Machine-learning estimates for materials that may not exist (not simulated directly)

1. 1L phosphorene on a ruthenium dioxide (110) electrode: ML-r²SCAN+rVV10 Wad (unrelaxed) 2.14 J/m^2
2. monoclinic InVO3 in No. 5, vanadium vacancy hopping, ion charge: 1, path: the easiest: ML-HSE06 on a learned potential's paths migration barrier 1.77 eV